Estimates, from a fitted model

ML-estimated Debye temperature [K]:
Sb₂S is 211
Al₀.₁In₀.₉Ni₁.₂₅Sb is 271
MnCo₂Bi is 265
BaAuSi3 is 353
Re₃Sb₇ (Cmcm) is 289
SrCo₄B₁₂ (Im3̄) is 792
In2As7 is 212
Sm₂Hf₂O₇ is 459
YMnBr is 232
Lu2Te3 is 184
MnSiPd is 343
MgRuGe is 340
MnCu2O is 305
GeWSBr8 is 121
Te3TbBi2 is 162
Li₂GaNi is 365
YTa₂Si₂H₁₈C₁₈ is 314
Hf0.33Nb0.67B2 (P6/mmm) is 780
RbAg2TaS4 is 151
Ni2Pd (P63/mmc) is 366
CeV₃B₂ (P6/mmm) is 506
Na₆ZnGe₂ is 262
Fe0.9Co0.1Sb2S4 is 241
Mo₅SiP₂ is 462
EuCoAsO is 279
Fe0.41Cr0.59As2 is 416
RuMg₂.₉Zn₀.₁ is 373
Sr₀.₅Ca₀.₅Cu₂Sb₂ is 229
Cu₂.₇₄Ag₀.₂₆SbSe₄ is 230
FeH₃ is 734
PtFe2 is 290
LaCoC₂ is 446